Estimated by a model fitted to DFT

| formula | method | remark | result |
|---|---|---|---|
| Fm-3m LaTe(100) on I4/mmm Ca4Bi2O(001) | ML-r²SCAN+rVV10 | this method failed a lab check: work of separation | work of interfacial separation 1.1 J m-2 |
| hexagonal C(0001) deposited on MgF2(110) | ML-r²SCAN+rVV10 | this method failed a lab check: work of separation | work of interfacial separation 0.3 J m-2 |
| Bi(0001) on IrO2(100) (rutile structure) | ML-r²SCAN+rVV10 | this method has passed no lab check, and failed one on pairs that react | work of separation (WoS) 1.3 J m-2 |
| Cu(111) on a Ti-terminated Ti2SnC(0001) (211 MAX structure) substrate | ML-r²SCAN+rVV10 | this method has passed no lab check, and failed one on pairs that react | work of separation (WoS) 4.2 J m-2 |
| Au(001) on a BN(110) (zinc blende structure) substrate | ML-r²SCAN+rVV10 | this method failed its lab check | work of separation (WoS) 0.8 J m-2 |
| P63/mmc Tc(0001) on I4/mcm Co2B(101) | ML-r²SCAN+rVV10 | - | work of interfacial separation 5.2 J m-2 |
| P63/mmc Zr(0001) on Pm-3m PrMg(110) | ML-r²SCAN+rVV10 | - | work of interfacial separation 2.3 J m-2 |
| Fe(110) on a MgB2(10−11) (aluminium diboride structure) substrate | ML-r²SCAN+rVV10 | this method has passed no lab check, and failed one on pairs that react | work of separation (WoS) 4 J m-2 |
| SrPd2(111) deposited on Li2ZrF6(10-11) | ML-r²SCAN+rVV10 | this method failed a lab check: work of separation | work of interfacial separation 0.5 J m-2 |
| Sn(100) on a Si3N4(10−10) (β-silicon nitride structure) substrate | ML-r²SCAN+rVV10 | this method failed its lab check | work of separation (WoS) 1 J m-2 |
| P6/mmm LaCu2(0001) on R-3m As(0001) | ML-r²SCAN+rVV10 | - | work of interfacial separation 1.7 J m-2 |
| Pd2Si(10-10) deposited on Nb2GaC(10-10) | ML-r²SCAN+rVV10 | - | work of interfacial separation 2.4 J m-2 |
| tetragonal MoO2(101) deposited on ilmenite-type CaSnO3(0001) | ML-r²SCAN+rVV10 | this method failed a lab check: work of separation | work of interfacial separation 0.9 J m-2 |
| Ti2AlC(0001) deposited on Ca2Sn(001) | ML-r²SCAN+rVV10 | this method failed a lab check: work of separation | work of interfacial separation 2 J m-2 |